Predictions of a model fitted to DFT for materials that may not exist (not calculations)

* Rb2GeSe4 (space group C2/m), at 300 K: ML-r²SCAN+rVV10 isotopically pure lattice thermal conductivity 0.5 W/(m K)
* Nd2CuGe2O8 (space group Cm), at 300 K: ML-DFT-r2SCAN isotopically pure lattice thermal conductivity 2.5 W/(m K)
* AgFe4F14 (space group P-1), at 300 K: ML-r²SCAN+U isotopically pure lattice thermal conductivity 2.6 W/(m K)
* SrGa2GeN4 (space group I-42m), temperature: 300: ML-r²SCAN+rVV10 mean lattice thermal conductivity with one isotope of each element at 300 K by the Boltzmann equation in r2SCAN 17 W/(m K)
* KGaTi3O8 (space group P2/m), temperature: 300: ML-DFT-r2SCAN mean lattice thermal conductivity with one isotope of each element at 300 K by the Boltzmann equation in r2SCAN 4 W/(m K)
* HgGa2O4 (space group Ama2), T/K = 300: ML-DFT-r2SCAN isotopically pure lattice thermal conductivity 1.4 W/(m K)
* CuNb3O8 (space group P21/c), temperature: 300: ML-DFT-r2SCAN mean lattice thermal conductivity with one isotope of each element at 300 K by the Boltzmann equation in r2SCAN 2.0 W/(m K)
* KRb3Hf4Ag4Se9S3 (space group P-1): ML-r²SCAN+rVV10 mean lattice thermal conductivity with one isotope of each element at 300 K by the Boltzmann equation in r2SCAN 0.7 W/(m K)
* Li4HfS4 (space group I-42m), T/K = 300: ML-r²SCAN+rVV10 isotopically pure lattice thermal conductivity 3.1 W/(m K)
* PbLa2S4 (space group Fd-3m): ML-DFT-r2SCAN mean lattice thermal conductivity with one isotope of each element at 300 K by the Boltzmann equation in r2SCAN 1.9 W/(m K)
* GeSiAs (space group R-3m), temperature: 300: ML-DFT-r2SCAN mean lattice thermal conductivity with one isotope of each element at 300 K by the Boltzmann equation in r2SCAN 43 W/(m K)
* PScSe3 (space group R3m), T/K = 300: ML-r²SCAN+rVV10 isotopically pure lattice thermal conductivity 4 W/(m K)